Formula & Symmetry & Functional & Plasma frequency ω_p [eV] \\
\hline
AuCu4Sr2Ge3 & #115 & ML-r2SCAN & 4.61 \\
GaIr2Al5 & #69 & ML-r2SCAN & 3.69 \\
Zr2FeLaN4 & #63 & ML-r2SCAN & 1.77 \\
Pd3Mg & #160 & ML-r2SCAN & 4.51 \\
InNi2Mg5 & #140 & ML-r2SCAN & 4.39 \\
MgScY3 & #12 & ML-r2SCAN & 1.74 \\
Al3GaSc3 & #44 & ML-r2SCAN & 3.67 \\
Ti2CuNi3SnW & P1 & ML-r2SCAN & 2.42 \\
Y5NiPd3Ru & P-62m & ML-r2SCAN & 3.51 \\
FePS & #31 & ML-r2SCAN & 1.77 \\
AgLaSrBa2 & #123 & ML-r2SCAN & 2.18 \\
Mg3Si4Cu7 & #12 & ML-r2SCAN & 5.17 \\